Within ML-r²SCAN, K3PrMg2Si2Se2O7 in No. 2 is found to have an electronic dielectric constant of 3.1.
BaSi11Sn2PdO29 in P-3m1 was studied in ML-r²SCANh, where its estimated bandgap energy equals 3.8 eV.
The (10-11) surface plane of BaZn3 in No. 194 was studied in ML-r²SCAN, where its workfunction equals 2.9 eV.
Zr2WAl6 in P6/mmm was studied in ML-r²SCAN, where its ω_p equals 4.1 eV.
amorphous hafnium silicon oxynitride (Si/(Hf+Si) = 0.3, N/(N+O) = 0.43) was studied in ML-r²SCAN+rVV10 (remark: a learned potential made the glass), where its ΔE_f equals -2.6 eV per atom.
CaSrBe4P4 in No. 62 was studied in ML-r²SCANh, where its formation enthalpy equals -0.8 eV per atom.
Within ML-PBEsol+SOC, CaPdSi in No. 189 is found to have a ρ(300 K) of 34 micro-ohm cm.
Within ML-r²SCAN, the (11-2) surface plane of Ag2HgSiTe3Se in No. 8 is found to have a γ_surf of 0.3 J/m².